| Formula | Symmetry | Theory | Estimated E_gap [eV] |
|---|---|---|---|
| TaIr2Pd | I4/mmm | ML-DFT-r2SCAN | 0.00 |
| Ti2Ru5Mn4 | C2/m | ML-DFT-r2SCAN | 0.00 |